Surrogate-model predictions

cubic MgAl2O4(110)/cubic TiCoSb(110) interface
functional: estimated r²SCAN+rVV10
work of separation W_sep: 2 J/m^2

cubic LaPt2(110)/orthorhombic LaCrO3(100) interface
functional: estimated r²SCAN+rVV10
remark: this method failed a lab check: work of separation
work of separation W_sep: 2.5 J/m^2

Ni(111)/MgWO4(−111)
functional: estimated r²SCAN+rVV10
remark: this method failed a lab check: a work of adhesion's change between two substrates
work of separation W_sep: 1.1 J/m^2

tetragonal TaMoN(001)/tetragonal NbP(001) interface
functional: estimated r²SCAN+rVV10
work of separation W_sep: 2.7 J/m^2